ML-r2SCAN+rVV10 gives Sb(0001) on Al-ended AlB2(0001) (aluminium diboride structure) (remark: this method failed a lab check) an interfacial cleavage energy of 0.59 J m⁻².
ML-r2SCAN+rVV10 predicts that Al(111) on CoSi2(111) (fluorite structure) (remark: this method failed a lab check) has an interfacial cleavage energy of 2.47 J m⁻².
ML-r2SCAN+rVV10 gives a CuPd(110)/olivine-structured beryllium aluminate (100) stack (remark: this method failed a lab check) an interfacial cleavage energy of 1.68 J m⁻².
ML-r2SCAN+rVV10 predicts that a CuZn(110)/Zr-ended orthorhombic perovskite-structured calcium zirconate (010) stack (remark: this method failed a lab check) has an interfacial cleavage energy of 1.04 J m⁻².
ML-r2SCAN+rVV10 predicts that a CuPd(110)/ζ-Fe2N-structured dimolybdenum carbide (110) stack (remark: this method failed a lab check) has an interfacial cleavage energy of 3.75 J m⁻².
ML-r2SCAN+rVV10 gives Ni(111) on WSi2(001) (molybdenum disilicide structure) (remark: this method failed a lab check) an interfacial cleavage energy of 4.48 J m⁻².
ML-r2SCAN+rVV10 predicts that a nickel(001)/antifluorite-structured sodium oxide (111) stack (remark: this method failed a lab check) has an interfacial cleavage energy of 0.64 J m⁻².
ML-r2SCAN+rVV10 predicts that a platinum(111)/B-ended rhombohedral MoB2-structured molybdenum diboride (0001) stack (remark: this method failed a lab check) has an interfacial cleavage energy of 3.76 J m⁻².
ML-r2SCAN+rVV10 predicts that Cu(111) on BeO(10−10) (wurtzite structure) (remark: this method failed a lab check) has an interfacial cleavage energy of 0.66 J m⁻².
ML-r2SCAN+rVV10 predicts that a gallium(010)/orthorhombic perovskite-structured yttrium orthoaluminate (100) stack (remark: this method failed a lab check) has an interfacial cleavage energy of 1.06 J m⁻².
ML-r2SCAN+rVV10 gives Au(111) on VSi2(11−21) (C40 structure) (remark: this method failed a lab check) an interfacial cleavage energy of 2.46 J m⁻².
ML-r2SCAN+rVV10 predicts that Pd(111) on Mo5Si3(101) (W5Si3 structure) (remark: this method failed a lab check) has an interfacial cleavage energy of 4.38 J m⁻².
ML-r2SCAN+rVV10 predicts that an iridium(001)/calcium hexaboride-structured lanthanum hexaboride (111) stack (remark: this method failed a lab check) has an interfacial cleavage energy of 3.77 J m⁻².
ML-r2SCAN+rVV10 predicts that Ni(111) on VN(001) (rock salt structure) (remark: this method failed a lab check) has an interfacial cleavage energy of 2.58 J m⁻².
ML-r2SCAN+rVV10 gives Tl(0001) on LaScO3(001) (orthorhombic perovskite structure) (remark: this method failed a lab check) an interfacial cleavage energy of 0.58 J m⁻².
ML-r2SCAN+rVV10 predicts that a silver(111)/B-ended aluminium diboride-structured aluminum diboride (0001) stack (remark: this method failed a lab check) has an interfacial cleavage energy of 2.24 J m⁻².